A fitted model's guesses for possibly hypothetical materials

## GaTi11O24 [Imm2]
ML-r2SCAN+U results
estimated energy band gap: 0.00 eV

## InLaBa<sub>2</sub>O [P2/m, #10]
ML-r2SCAN results
estimated energy band gap: 0.00 eV

## CsTlP<sub>6</sub>Au<sub>4</sub> [Pc, #7]
ML-r2SCAN results
estimated energy band gap: 0.67 eV

## AgMg<sub>4</sub>Y<sub>3</sub> [P4/mmm, #123]
ML-r2SCAN results
estimated energy band gap: 0.00 eV